Surrogate-model predictions

Formula & Space group & Case & Functional & Result \\
\hline
monoclinic HfO2 & #14 & In–B defect pair (In_Hf–B_Hf) & ML-predicted HSE06 & binding energy of the complex (B_Hf′ + In_Hf′ → (B_Hf–In_Hf)′′, energy released on pairing) 0.12 eV \\
InP & - & Lu–vacancy pair moving on the In sublattice, triply negative & estimated r2SCAN & migration barrier 1.74 eV \\